triclinic Li2NiMn3O8 (P1, No. 1) by ML-HSE06 → high-frequency dielectric constant ε∞ 5.1
Sr2Ti2SnO8 (Cmm2) by ML-TASK → predicted Eg 3.2 eV
cubic AcN (Fm-3m, No. 225), Ac_{i} diffusion, ion charge: 3, path: the easiest by ML-r²SCAN on a learned potential's paths → migration barrier Em 0.7 eV
trigonal ZnMo2S5 (P3m1, No. 156) by ML-r²SCAN+U → predicted Eg 0.8 eV
monoclinic SrPbSe2 (P21/m, No. 11) by ML-r²SCAN+rVV10 → heat of formation -1.5 eV/atom
monoclinic Cs4RbReO6 (C2/m, No. 12) by ML-r2SCAN → incompressibility 39 GPa
AlAs/In0.1875Ga0.8125As interface on Zn0.6875Cd0.3125Se(001) by ML-HSE06 with spin–orbit coupling (remark: this method failed a lab check) → hole barrier from AlAs into In0.1875Ga0.8125As -0.5 eV
Cs4BaZnBi2Sb (C2/m) by ML-r²SCAN+rVV10 → heat of formation -0.6 eV/atom
amorphous C:H (86 at.% C and 14 at.% H, density 1.728 g/cm³) by ML-r²SCAN+rVV10 (remark: a learned potential made the glass) → Young's modulus of elasticity 142 GPa
Yb3Ge5/3C-SiC(110) interface by ML-r2SCAN → interface energy per unit area 2.3 J m⁻²
Cd5SeS4 (P21) by ML-r²SCAN+rVV10 → electron band mass 0.16 m_e
trigonal GdTiTaO6 (P312, No. 149) by ML-r²SCAN+U → high-frequency dielectric constant ε∞ 4.7
monoclinic CaLaCrTaO6 (Pc, No. 7), calculated at 300 K by ML-r²SCAN+U → κL (isotopically pure) 3.1 W m⁻¹ K⁻¹
tetragonal AsCuSn (P4/mbm, No. 127) by ML-PBEsol with spin–orbit coupling → electrical resistivity at 300 K 24 μΩ cm
tetragonal DyAsO4 (I41/acd, No. 142), V_{O} center, Δμ at the growth limit of lowest defect ΔHf by ML-r²SCAN with HSE06 band edges (remark: further charges may be stable) → formation energy for EF in the middle of the band gap 0.8 eV
monoclinic Ru2F3Br3 (Pm, No. 6) by ML-r²SCAN+rVV10 → predicted Eg 0.1 eV